# Surrogate-model predictions for possibly hypothetical materials

| Compound | Method | Remark | Rigid work of separation [J m-2] |
|---|---|---|---|
| a-ZrO2–crystalline Ti3WC4 interface | ML-r2SCAN | a learned potential made the glass | 1.60 |
| a-ZrO2–AuW interface | ML-r2SCAN | a learned potential made the glass | 1.12 |
| a-ZrO2–crystalline Hf3V interface | ML-r2SCAN | a learned potential made the glass | 4.74 |
| a-HfO2–Co3Ni interface, with 2 interfacial O atoms per nm² | ML-r2SCAN | a learned potential made the glass | 2.31 |
| a-ZrO2–crystalline Ru3Pt interface, with 7 interfacial O atoms per nm² | ML-r2SCAN | a learned potential made the glass | 1.67 |
| a-ZrO2–CaIn interface, with 4.5 interfacial O atoms per nm² | ML-r2SCAN | a learned potential made the glass | 3.35 |
| a-HfO2–Hf3Ca interface | ML-r2SCAN | a learned potential made the glass | 3.05 |
| AlNi on amorphous Al2O3 | ML-r2SCAN | a learned potential made the glass | 1.56 |